Values estimated by a neural network for known or invented materials (not first-principles results)

With ML-r2SCAN, we obtain for Zn15SiSe6S10 (space group #160) a high-frequency dielectric constant ε∞ (r2SCAN) of 6.09.